Within ML-r²SCAN, ScSeBr (space group Pmmn, #59) is found to have an ε_∞ (r2SCAN) of 5.75. ordered MnTe0.5S0.5 (space group P3m1, #156) was studied in ML-HSE06 with spin-orbit coupling where it matters, averaged at 300 K, over all directions, where its HSE06 mean hole effective mass m_h* equals 0.77 m_e. The (1 0 -1) surface plane of Rb3(HSeO4)(SeO4) (space group P21/m, #11) (from the bulk band edges) was studied in ML-HSE06, where its ionisation energy equals 7.60 eV. SnSbPb (space group P-1, #2) was studied in ML-r²SCAN, where its estimated energy gap equals 0.00 eV. a-Ga0.6Ta0.4O1.9/gallium nitride was studied in ML-r2SCAN with hybrid band edges (remark: a learned potential made the glass; this method failed a lab check), where its electron barrier height equals 1.47 eV. The (111) surface of Mo4NH2 (space group Pbam) was studied in ML-GGA-PBEsol, where its surface energy per unit area equals 2.59 J m⁻². Within ML-r2SCAN+rVV10, a neutral vacancy on the Te sublattice in calcium telluride CaTe (space group P63/mmc, #194) (Te-rich) is found to have a ΔE_f of 4.61 eV. Within ML-r2SCAN+rVV10, orthorhombic SrGd2O4(001) covered by face-centered cubic lead(110) (remark: this method failed a lab check) is found to have an interfacial work of separation of 0.64 J m⁻².